Surrogate-model predictions

{"formula": "P-6m2 NbN(10-10) on Pm-3m YAg(110)", "xc": "surrogate r2SCAN+rVV10", "work of separation W_sep [J m⁻²]": 2.6}
{"formula": "Au (001) on a Ti2N (101) (anti-rutile type) substrate", "xc": "surrogate r2SCAN+rVV10", "remark": "this method has passed no lab check, and failed one on pairs that react", "work of separation W_sep [J m⁻²]": 3.2}
{"formula": "Fm-3m Cu(111) on P42/nmc HfO2(001)", "xc": "surrogate r2SCAN+rVV10", "remark": "this method failed a lab check: work of separation", "work of separation W_sep [J m⁻²]": 0.9}
{"formula": "VRh3 (100) [Pm-3m]/ZnCr2O4 (100) [Fd-3m] junction", "xc": "surrogate r2SCAN+rVV10", "remark": "this method failed a lab check: work of separation", "work of separation W_sep [J m⁻²]": 3.3}
{"formula": "Na2Se (111) [Fm-3m]/CdSe (10-10) [P6_3mc] junction", "xc": "surrogate r2SCAN+rVV10", "work of separation W_sep [J m⁻²]": 0.4}
{"formula": "Co2FeAl (111) [Fm-3m]/Al (111) [Fm-3m] junction", "xc": "surrogate r2SCAN+rVV10", "work of separation W_sep [J m⁻²]": 4.2}
{"formula": "LaPt2 (110) [Fd-3m]/La2O3 (110) [Ia-3] junction", "xc": "surrogate r2SCAN+rVV10", "remark": "this method failed a lab check: work of separation", "work of separation W_sep [J m⁻²]": 1.5}
{"formula": "Pbcn V2C(010) on Fddd TiGe2(010)", "xc": "surrogate r2SCAN+rVV10", "work of separation W_sep [J m⁻²]": 3.5}
{"formula": "Pt2B (0001) [P6_3/mmc]/AlAs (111)A [F-43m] junction", "xc": "surrogate r2SCAN+rVV10", "remark": "this method failed a lab check: work of separation", "work of separation W_sep [J m⁻²]": 2.3}
{"formula": "Ba2SnO4 (001) [I4/mmm]/LiCl (100) [Fm-3m] junction", "xc": "surrogate r2SCAN+rVV10", "work of separation W_sep [J m⁻²]": 0.4}
{"formula": "Pd (110) [Fm-3m]/K (110) [Im-3m] junction", "xc": "surrogate r2SCAN+rVV10", "work of separation W_sep [J m⁻²]": 1.5}
{"formula": "Gd2BiO2 (001) [I4/mmm]/Mg (0001) [P6_3/mmc] junction", "xc": "surrogate r2SCAN+rVV10", "work of separation W_sep [J m⁻²]": 1.7}
{"formula": "W (110) [Im-3m]/As2Te3 (100) [C2/m] junction", "xc": "surrogate r2SCAN+rVV10", "remark": "this method failed a lab check: work of separation", "work of separation W_sep [J m⁻²]": 2.7}
{"formula": "Ir (111) on a MoO2 (010) (tugarinovite type) substrate", "xc": "surrogate r2SCAN+rVV10", "remark": "this method has passed no lab check, and failed one on pairs that react", "work of separation W_sep [J m⁻²]": 1.8}
{"formula": "ZrRh3 (110) [Pm-3m]/Si3Ge (112) [P-4m2] [diamond structure (110)] junction", "xc": "surrogate r2SCAN+rVV10", "remark": "this method failed a lab check: work of separation", "work of separation W_sep [J m⁻²]": 4.6}
{"formula": "Fm-3m HoAs(100) on Pm-3m MgAu(110)", "xc": "surrogate r2SCAN+rVV10", "work of separation W_sep [J m⁻²]": 1.2}
{"formula": "Fd-3m HfW2(100) on P21/m HfS3(001)", "xc": "surrogate r2SCAN+rVV10", "remark": "this method failed a lab check: work of separation", "work of separation W_sep [J m⁻²]": 2.8}
{"formula": "SrSb2O6 (11-20) [P-31m]/SrCaSn (100) [Pnma] junction", "xc": "surrogate r2SCAN+rVV10", "work of separation W_sep [J m⁻²]": 2.1}
{"formula": "Hf (0001) on a HfSi (111) (FeB type) substrate", "xc": "surrogate r2SCAN+rVV10", "remark": "this method has passed no lab check, and failed one on pairs that react", "work of separation W_sep [J m⁻²]": 3.6}
{"formula": "BeO2H2 (001) [P2_12_12_1]/RuSi (110) [P2_13] junction", "xc": "surrogate r2SCAN+rVV10", "work of separation W_sep [J m⁻²]": 0.4}
{"formula": "Ti5Si4 (100) [P4_12_12]/KDyS2 (0001) [R-3m] junction", "xc": "surrogate r2SCAN+rVV10", "remark": "this method failed a lab check: work of separation", "work of separation W_sep [J m⁻²]": 0.5}
{"formula": "ZrN (100) [Fm-3m]/Cu3Al (001) [Pmmn] junction", "xc": "surrogate r2SCAN+rVV10", "work of separation W_sep [J m⁻²]": 2.1}
{"formula": "Fm-3m ThSe(100) on P63/mmc Tl(0001)", "xc": "surrogate r2SCAN+rVV10", "work of separation W_sep [J m⁻²]": 1}
{"formula": "Co2AlSi2 (0001) [P-3m1]/BaS3 (101) [P-42_1m] junction", "xc": "surrogate r2SCAN+rVV10", "remark": "this method failed a lab check: work of separation", "work of separation W_sep [J m⁻²]": 1.1}
{"formula": "RbLaSe2 (0001) [R-3m]/GeSe (100) [Pnma] junction", "xc": "surrogate r2SCAN+rVV10", "work of separation W_sep [J m⁻²]": 0.2}
{"formula": "Fm-3m Pt(110) on Pnma YCrO3(001)", "xc": "surrogate r2SCAN+rVV10", "remark": "this method failed a lab check: work of separation", "work of separation W_sep [J m⁻²]": 2.2}
{"formula": "BAs (110) [F-43m]/ZnRh2O4 (110) [Fd-3m] junction", "xc": "surrogate r2SCAN+rVV10", "work of separation W_sep [J m⁻²]": 2.5}
{"formula": "DyNiSb (110) [F-43m]/ScNiBi (110) [F-43m] junction", "xc": "surrogate r2SCAN+rVV10", "work of separation W_sep [J m⁻²]": 2.7}
{"formula": "P63/m Ti3Se4(10-10) on I4/m Nb5Se4(100)", "xc": "surrogate r2SCAN+rVV10", "work of separation W_sep [J m⁻²]": 1.6}
{"formula": "Mo2N (001) [I4_1/amd]/RbNdSe2 (10-11) [R-3m] junction", "xc": "surrogate r2SCAN+rVV10", "remark": "this method failed a lab check: work of separation", "work of separation W_sep [J m⁻²]": 0.9}
{"formula": "Nb4N5 (001) [I4/m]/Cu15Si4 (100) [I-43d] junction", "xc": "surrogate r2SCAN+rVV10", "work of separation W_sep [J m⁻²]": 2}
{"formula": "RuAl (110) on a CaTiO3 (001) (orthorhombic perovskite type) substrate", "xc": "surrogate r2SCAN+rVV10", "remark": "this method failed a lab check: a work of adhesion's change between two substrates", "work of separation W_sep [J m⁻²]": 1.5}